Estimates for ideal, clean interfaces

Task: estimate the surrogate r2SCAN+rVV10 result for Fm-3m Pt(100) on Pm-3m Pd3Sn(110).
Answer: work per unit area to separate the interface into two free surfaces 3.7 J/m2

Task: estimate the surrogate r2SCAN+rVV10 result for Fm-3m ScS(100) on Pnma GdGaO3(001) (remark: this method failed a lab check: work of separation).
Answer: work per unit area to separate the interface into two free surfaces 1.8 J/m2

Task: estimate the surrogate r2SCAN+rVV10 result for P4/nmm PaAs2(001) on P4/mmm NbIr(101).
Answer: work per unit area to separate the interface into two free surfaces 2.9 J/m2

Task: estimate the surrogate r2SCAN+rVV10 result for BaO (100)/orthorhombic CaSnO3 (001).
Answer: work per unit area to separate the interface into two free surfaces 0.7 J/m2

Q: What does surrogate r2SCAN+rVV10 give for YCuS2 (100)/LaSeF (10-10)?
A: The work per unit area to separate the interface into two free surfaces is 0.6 J/m2.

Q: What does surrogate r2SCAN+rVV10 give for Nb (110)/PtCoO2 (01-12)?
A: The work per unit area to separate the interface into two free surfaces is 4.1 J/m2.

Q: What does surrogate r2SCAN+rVV10 give for RuAl (110)/SiTe2 (10-10)?
A: The work per unit area to separate the interface into two free surfaces is 2.2 J/m2.

Q: What does surrogate r2SCAN+rVV10 give for YMg (100)/Zr5Si3 (10-10)?
A: The work per unit area to separate the interface into two free surfaces is 2.6 J/m2.

Q: What does surrogate r2SCAN+rVV10 give for V3B4 (001)/SnNb2O6 (001) (remark: this method failed a lab check: work of separation)?
A: The work per unit area to separate the interface into two free surfaces is 2.2 J/m2.

Q: What does surrogate r2SCAN+rVV10 give for Cu3Au(111) on NbB(010) (CrB structure) (remark: this method has passed no lab check, and failed one on pairs that react)?
A: The reversible work per unit area to separate the interface into two free surfaces is 3.5 J/m2.

Task: estimate the surrogate r2SCAN+rVV10 result for TaSe3 (001)/LaTe (100).
Answer: work per unit area to separate the interface into two free surfaces 1.5 J/m2

Task: estimate the surrogate r2SCAN+rVV10 result for Hf (10-10)/ZrS2 (0001) (remark: this method failed a lab check: work of separation).
Answer: work per unit area to separate the interface into two free surfaces 2.2 J/m2

Q: What does surrogate r2SCAN+rVV10 give for FeAs2 (001)/SnF3 (111)?
A: The work per unit area to separate the interface into two free surfaces is 0.8 J/m2.

Task: estimate the surrogate r2SCAN+rVV10 result for PdCoO2 (0001)/Hf (10-11).
Answer: work per unit area to separate the interface into two free surfaces 6 J/m2

Task: estimate the surrogate r2SCAN+rVV10 result for CaF2 (111)/GdNbO4 (110).
Answer: work per unit area to separate the interface into two free surfaces 0.9 J/m2

Q: What does surrogate r2SCAN+rVV10 give for I4/mmm TiAl3(001) on Im-3m Cs(100)?
A: The work per unit area to separate the interface into two free surfaces is 0.7 J/m2.

Task: estimate the surrogate r2SCAN+rVV10 result for YIr2 (111)/ZrN (100).
Answer: work per unit area to separate the interface into two free surfaces 2.7 J/m2

Task: estimate the surrogate r2SCAN+rVV10 result for ZrB12 (100)/ScN (100) (remark: this method failed a lab check: work of separation).
Answer: work per unit area to separate the interface into two free surfaces 3 J/m2

Task: estimate the surrogate r2SCAN+rVV10 result for Fd-3m ZnFe2O4(100) on Pm-3m Mg3NF3(100).
Answer: work per unit area to separate the interface into two free surfaces 1.6 J/m2

Task: estimate the surrogate r2SCAN+rVV10 result for MgAu (110)/Nb3B4 (001).
Answer: work per unit area to separate the interface into two free surfaces 2.9 J/m2

Task: estimate the surrogate r2SCAN+rVV10 result for Pm-3m SrTl(110) on Cmcm Fe3Al2Si4(010).
Answer: work per unit area to separate the interface into two free surfaces 2 J/m2

Task: estimate the surrogate r2SCAN+rVV10 result for I41md NbAs(103) on Fm-3m LaTe(100).
Answer: work per unit area to separate the interface into two free surfaces 1.6 J/m2

Q: What does surrogate r2SCAN+rVV10 give for P4/mbm Ta3B2(110) on P63/mmc Ru2B3(10-10)?
A: The work per unit area to separate the interface into two free surfaces is 5.6 J/m2.

Q: What does surrogate r2SCAN+rVV10 give for Pm-3m TbZn(110) on Fm-3m InTe(110)?
A: The work per unit area to separate the interface into two free surfaces is 1.8 J/m2.

Q: What does surrogate r2SCAN+rVV10 give for LuPd (100)/V3Sb (100)?
A: The work per unit area to separate the interface into two free surfaces is 3.5 J/m2.

Task: estimate the surrogate r2SCAN+rVV10 result for Ti (0001)/CaHCl (001) (remark: this method failed a lab check: work of separation).
Answer: work per unit area to separate the interface into two free surfaces 0.6 J/m2

Task: estimate the surrogate r2SCAN+rVV10 result for Ta2Te3 (20-1)/WC (10-11).
Answer: work per unit area to separate the interface into two free surfaces 1.3 J/m2

Task: estimate the surrogate r2SCAN+rVV10 result for Mo3Si (100)/V3S (110).
Answer: work per unit area to separate the interface into two free surfaces 3.7 J/m2

Q: What does surrogate r2SCAN+rVV10 give for TiRe (100)/As2Te3 (001) (remark: this method failed a lab check: work of separation)?
A: The work per unit area to separate the interface into two free surfaces is 3.3 J/m2.

Q: What does surrogate r2SCAN+rVV10 give for TiAl (101)/α-silicon nitride-type Si3N4 (0001) (remark: this method failed its lab check)?
A: The reversible work per unit area to separate the interface into two free surfaces is 2.9 J/m2.

Task: estimate the surrogate r2SCAN+rVV10 result for ThRh3 (100)/LiOH (001) (remark: this method failed a lab check: work of separation).
Answer: work per unit area to separate the interface into two free surfaces 0.6 J/m2

Task: estimate the surrogate r2SCAN+rVV10 result for Ir4Si5 (001)/LaZn (110).
Answer: work per unit area to separate the interface into two free surfaces 2.9 J/m2